Compound & Space group & Method & Surface energy [J/m²] \\
\hline
orthorhombic lithium zinc nickel germanide LiZn$_4$Ni$_5$Ge$_2$(001) surface & Cmcm, orthorhombic & ML-r²SCAN & 1.29 \\